Rough figures, taken from calculations and perturbed at random

[approximate HSE06] 4H-SiC [P6₃mc], beryllium atom occupying a silicon lattice site: transition level above valence band (-1/-2) = 0.48 eV
[approximate HSE06] anatase TiO₂, aluminum atom occupying a titanium lattice site paired with a magnesium atom occupying a titanium lattice site (remark: the host may rearrange around Al_Ti–Mg_Ti(0)): binding energy (positive if they attract) (between neutral defects) = 1.84 eV